Within ML-r2SCAN+rVV10, Sn(100)/O-terminated delafossite-structured PdCoO2(0001) (remark: this method failed a lab check) is found to have a work of separation of 2.32 J/m². Within ML-r2SCAN+rVV10, Cu(001)/zircon-structured YVO4(110) (remark: this method failed a lab check) is found to have a work of separation of 0.84 J/m². In(101) on Ti-ended Ti2AlN(0001) (211 MAX structure) was studied in ML-r2SCAN+rVV10 (remark: this method failed a lab check), where its work of separation equals 3.18 J/m². Within ML-r2SCAN+rVV10, Cu(111)/ilmenite-structured ZnTiO3(0001) (remark: this method failed a lab check) is found to have a work of separation of 1.09 J/m². Within ML-r2SCAN+rVV10, Ta(110)/rutile-structured IrO2(110) (remark: this method failed a lab check) is found to have a work of separation of 5.13 J/m². Ba(110)/Re-terminated rhenium diboride-structured ReB2(0001) was studied in ML-r2SCAN+rVV10 (remark: this method failed a lab check), where its work of separation equals 1.93 J/m². Sn(100) on ReO3(110) (rhenium trioxide structure) was studied in ML-r2SCAN+rVV10 (remark: this method failed a lab check), where its work of separation equals 0.63 J/m². Within ML-r2SCAN+rVV10, Cu3Au(111)/fluorite-structured CeO2(111) (remark: this method failed a lab check) is found to have a work of separation of 1.13 J/m².